Surrogate-model predictions

* GeO2 (space group P42/mnm), interstitial Mo diffusion, rutile, charge +2: surrogate r2SCAN energy barrier for diffusion (excluding formation) 1.52 eV
* ZnTe, +1 state of mobile interstitial Pt, zinc-blende: ML-r2SCAN migration barrier 0.46 eV